Q: What does ML-r2SCAN with HSE06 band edges give for the Pᵢ defect in β-Zr₂O₉P₂ (remark: further charges may be stable)?
A: The (0/−1) defect level above the top of the valence band is 4.66 eV.